# Output of a DFT surrogate for known or invented materials (not first-principles results)

| crystal | symmetry | case | method | remark | result |
|---|---|---|---|---|---|
| NaI(100)/Cu₂SiS₃(010) stack | - | - | ML-r2SCAN+rVV10 | this method failed a lab check | interfacial work of separation 0.25 J m⁻² |
| LaGeTe₃(123̄0) | P6₃/m | from the bulk band edges | ML-r2SCAN+rVV10 | - | ionization potential 5.17 eV |
| NbSiAg₃O₆(010) | Pca2₁ | from the bulk band edges | ML-r2SCAN meta-GGA | - | ionization potential 6.14 eV |
| In₀.₁₈₇₅Al₀.₈₁₂₅As₀.₉₃₇₅Sb₀.₀₆₂₅/InₓGa₁₋ₓAs (x = 0.75) heterostructure grown on AlAs₀.₁₂₅Sb₀.₈₇₅(001) | - | - | ML-HSE06 with spin–orbit coupling | this method failed a lab check | CBM of the second layer relative to the first layer -0.91 eV |
| ZnGa₂SiO₆ | Aem2 | - | ML-HSE06 hybrid DFT | - | predicted band-gap energy 4.65 eV |
| SrₓPb₁₋ₓTiO₃ (x = 0.5)/SrTiO₃ heterostructure grown on KTa₀.₂₅Sb₀.₇₅O₃(001) | - | - | an ML model of a dielectric-dependent hybrid with spin–orbit coupling | this method failed a lab check | CBM of the second layer relative to the first layer 0.05 eV |
| monolayer Bi2Te3 on Bi(01-12) | - | - | ML-r2SCAN+rVV10 with HSE06 band edges | this method failed a lab check | n-SBH -0.65 eV |
| Sr₂AuAl₇ | P4̄m2 | - | ML-r2SCAN meta-GGA | - | formation energy per atom -0.35 eV per atom |
| Ba₃LaBiS₆ | R3̄c | - | ML-HSE06 hybrid DFT | - | electronic part of the relative permittivity (εel) 5.82 |
| SrGe₇N₁₀ | Pc | - | ML-DFT (PBEsol) | - | static dielectric constant κ 18.5 |
| amorphous Ni₃₄Au₄₂Ta₂₄ alloy | - | - | ML-r2SCAN meta-GGA | a learned potential made the glass | mass density (ρ) 15.11 g cm⁻³ |
| DyMg₂Ir₃Ru | Cm | - | ML-r2SCAN meta-GGA | - | bulk modulus B0 162 GPa |